Estimated by a model fitted to DFT

Calculations on I4/mcm BaTe2(112) on I4/mmm Pr2O2Te(101) with ML-r2SCAN+rVV10 yield a work of separation of 0.73 J/m².
Calculations on the Co(0001)/molybdenum disilicide-structured MoSi2(101) interface with ML-r2SCAN+rVV10 (remark: this method has passed no lab check, and failed one on pairs that react) yield a work of separation of 4.17 J/m².
Calculations on hexagonal Pm(0001)/tetragonal WB(112) with ML-r2SCAN+rVV10 yield a work of separation of 3.49 J/m².
Calculations on monoclinic Pd7Se2(001)/cubic CaO(100) with ML-r2SCAN+rVV10 (remark: this method failed a lab check: work of separation) yield a work of separation of 0.91 J/m².
With ML-r2SCAN+rVV10, we obtain for Sb(0001) on BiOCl(001) (matlockite structure) (remark: this method failed a lab check: a work of adhesion's change between two substrates) a work of separation of 0.26 J/m².
Calculations on P63/mmc PdTe(10-10) on Fm-3m NaBr(100) with ML-r2SCAN+rVV10 (remark: this method failed a lab check: work of separation) yield a work of separation of 0.22 J/m².
With ML-r2SCAN+rVV10, we obtain for I4/m Hf5Te4(110) on Fm-3m Rh2P(100) a work of separation of 2.79 J/m².
With ML-r2SCAN+rVV10, we obtain for I41/amd TiO2(112) on F-43m BeSe(110) a work of separation of 1.13 J/m².
Calculations on tetragonal Co2B(101)/orthorhombic ScAlN2(110) [wurtzite (10-10)] with ML-r2SCAN+rVV10 (remark: this method failed a lab check: work of separation) yield a work of separation of 2.32 J/m².
Calculations on orthorhombic ZrSi2(010)/orthorhombic GeAsSe(001) with ML-r2SCAN+rVV10 (remark: this method failed a lab check: work of separation) yield a work of separation of 2.14 J/m².
Calculations on cubic DyH2(110)/orthorhombic Ni2Si(001) with ML-r2SCAN+rVV10 yield a work of separation of 3.02 J/m².
With ML-r2SCAN+rVV10, we obtain for cubic LaSe(100)/tetragonal LaCuOS(102) (remark: this method failed a lab check: work of separation) a work of separation of 0.83 J/m².
Calculations on cubic Co(111)/hexagonal Ru7B3(0001) with ML-r2SCAN+rVV10 yield a work of separation of 4.68 J/m².
With ML-r2SCAN+rVV10, we obtain for cubic HfW2(111)/cubic Mo(110) a work of separation of 6.15 J/m².
With ML-r2SCAN+rVV10, we obtain for tetragonal Cr5B3(101)/tetragonal NbIr(110) a work of separation of 5.8 J/m².
With ML-r2SCAN+rVV10, we obtain for rhombohedral RbNdS2(10-11)/trigonal CaI2(0001) a work of separation of 0.16 J/m².
With ML-r2SCAN+rVV10, we obtain for hexagonal Y5Si3(10-10)/tetragonal BaNb4O6(100) a work of separation of 2.54 J/m².
With ML-r2SCAN+rVV10, we obtain for tetragonal Zr2Ni(110)/cubic AuZn(111) a work of separation of 3.53 J/m².
With ML-r2SCAN+rVV10, we obtain for the Zn(0001)/GeO2(110) (rutile type) interface (remark: this method failed a lab check: a work of adhesion's change between two substrates) a work of separation of 0.83 J/m².
Calculations on tetragonal Ti2N(111)/cubic ZrOS(100) with ML-r2SCAN+rVV10 (remark: this method failed a lab check: work of separation) yield a work of separation of 3.03 J/m².
Calculations on tetragonal V3B2(100)/cubic Cu(111) with ML-r2SCAN+rVV10 yield a work of separation of 4.13 J/m².
With ML-r2SCAN+rVV10, we obtain for trigonal Er2O2Se(0001)/cubic PbTe(100) a work of separation of 0.51 J/m².
With ML-r2SCAN+rVV10, we obtain for Ga(010) on PdSi(111) (MnP structure) (remark: this method has passed no lab check, and failed one on pairs that react) a work of separation of 2.01 J/m².
Calculations on P63/mmc YCuO2(11-22) on Fm-3m NaBr(100) with ML-r2SCAN+rVV10 yield a work of separation of 0.65 J/m².
With ML-r2SCAN+rVV10, we obtain for cubic Pd3Sn(111)/hexagonal BeO(0001)B (remark: this method failed a lab check: work of separation) a work of separation of 1.33 J/m².
With ML-r2SCAN+rVV10, we obtain for cubic Al(110)/cubic Ni(111) a work of separation of 3.57 J/m².
With ML-r2SCAN+rVV10, we obtain for tetragonal RuO2(110)/cubic V(110) a work of separation of 5.64 J/m².
With ML-r2SCAN+rVV10, we obtain for cubic TiRu(110)/orthorhombic TcP3(100) (remark: this method failed a lab check: work of separation) a work of separation of 3.53 J/m².
Calculations on orthorhombic MoP2(111)/hexagonal V2AlC(0001) with ML-r2SCAN+rVV10 yield a work of separation of 4.54 J/m².
Calculations on cubic TbTe(100)/tetragonal PbTiO3(210) with ML-r2SCAN+rVV10 (remark: this method failed a lab check: work of separation) yield a work of separation of 1.68 J/m².
Calculations on hexagonal Pm(0001)/cubic TaC(100) with ML-r2SCAN+rVV10 yield a work of separation of 2.65 J/m².
With ML-r2SCAN+rVV10, we obtain for cubic Cr(110)/SiC(110) (F-43m) (remark: this method failed a lab check: work of separation) a work of separation of 4.61 J/m².